Surrogate-model predictions

According to surrogate HSE06, Ti on Si's site next to interstitial Na in 4H-SiC (remark: shallow levels aren't counted) has a (+1/0) level measured from the valence band maximum of 2.44 eV.